Predictions of a model fitted to DFT for possibly hypothetical materials:

[ML-r2SCAN+rVV10] As26B26S2 (#2): hole mass = 0.40 m_e
[ML-r2SCAN+rVV10] Ba3Si2As4 (C2/c), at 300 K: isotopically pure lattice thermal conductivity = 1.37 W/(m K)
[ML-r2SCAN+rVV10 with HSE06 band edges] cubic BeS(100) on hexagonal WSe2(0001): valence offset (film less substrate) = -0.72 eV
[ML-DFT-r2SCAN] Sr2BO3F(11-20) surface (#146), from the bulk band edges: ionization potential = 4.22 eV